Task: estimate the ML-r²SCAN+rVV10 with HSE06 band edges result for I4/mmm Ba2ZrS4(101) contacted by Cmcm ScSi(111) (remark: this method failed a lab check).
Answer: Φ_Bn -0.58 eV

Task: estimate the ML-r²SCAN+rVV10 with HSE06 band edges result for Fm-3m Na2Te(111) grown on Fd-3m Si(111), fit 2.
Answer: valence band lineup (Na2Te measured from Si) -1.47 eV

Q: What does ML-r2SCAN give for the (001) surface of BaSc2RuGe in P4/nmm?
A: The workfunction is 1.86 eV.

Q: What does ML-HSE06 give for a neutral vacant oxygen site (VO) in orthorhombic NdO4Rb5 in Pmmn (oxygen-rich environment)?
A: The energy of formation is 4.78 eV.

Q: What does ML-r²SCAN+rVV10 give for orthorhombic Al3BP3H37C15O19 in Pnma (remark: without LO-TO splitting)?
A: The highest Γ-point phonon frequency is 3487 cm⁻¹.

Task: estimate the ML-r2SCAN result for monoclinic Ca4Ir2O9 in C2/m.
Answer: incompressibility 138 GPa

Q: What does ML-r2SCAN give for the a-SiO2/a-HfO2 interface with Mo–Li oxide interlayer (cation ratio 75:25) (remark: a learned potential made the glass; this method failed a lab check; the HfO2 is largely crystalline)?
A: The ΔVt is -0.570 V.

Q: What does ML-r2SCAN give for Ba7SrPt2O12 in R3?
A: The hole mass is 4.2 m_e.

Task: estimate the ML-r²SCAN+rVV10 result for bilayer AlS (remark: this method failed a lab check).
Answer: work of adhesion 0.225 J/m2

Q: What does ML-HSE06 + spin-orbit coupling give for the In0.5625Al0.4375As0.625P0.375/Al0.0625In0.9375As heterojunction (substrate: GaSb(001)) (remark: this method failed a lab check)?
A: The conduction band lineup (In0.9375Al0.0625As measured from In0.5625Al0.4375As0.625P0.375) is -0.61 eV.

Task: estimate the ML-r2SCAN result for VNi2 on GaN(10-10).
Answer: interface energy per unit area 1.81 J/m2

Task: estimate the ML-r2SCAN result for the (20-25) surface of Sc2Fe3Pt in R-3m.
Answer: workfunction 3.56 eV